ML estimates (not calculations):

When Mn2Hf3Ir3Te2Sn2Sb3 in No. 123 is calculated with ML-HSE06, the predicted bandgap is 0.0 eV. We ran ML-HSE06 on MnV2Co2Te3Se7 in R-3m and found that its predicted bandgap is 0.0 eV. We ran ML-HSE06 on CaAs3Te8 in No. 28 and found that its predicted bandgap is 0.0 eV. We ran ML-HSE06 on BiAl3O6 in No. 14 and found that its predicted bandgap is 4.5 eV. We ran ML-HSE06 on La16Si23SnO72 in No. 8 and found that its predicted bandgap is 5.9 eV. We ran ML-HSE06 on LiSiON in Cmce and found that its predicted bandgap is 6.1 eV. We ran ML-HSE06 on Sr2MgReN4 in No. 11 and found that its predicted bandgap is 0.4 eV. We ran ML-HSE06 on In3Ge4Se in P21/c and found that its predicted bandgap is 0.0 eV. We ran ML-HSE06 on Ag4Pb2IBr3Cl4 in No. 2 and found that its predicted bandgap is 3.3 eV. When Ga12Si in No. 204 is calculated with ML-HSE06, the predicted bandgap is 0.0 eV. We ran ML-HSE06 on Sn6TeSe3S2 in No. 47 and found that its predicted bandgap is 0.0 eV. We ran ML-HSE06 on NiBr3 in No. 148 and found that its predicted bandgap is 0.0 eV. We ran ML-HSE06 on ruthenium tetroxide in No. 218 and found that its predicted bandgap is 3.7 eV. We ran ML-HSE06 on aluminum chromate in No. 2 and found that its predicted bandgap is 3.5 eV. We ran ML-DD-RSH-CAM with spin-orbit coupling on SrMoN3 in No. 14 and found that its predicted bandgap is 1.9 eV. When Cs3LiU2S6 in No. 12 is calculated with ML-HSE06, the predicted bandgap is 2.4 eV.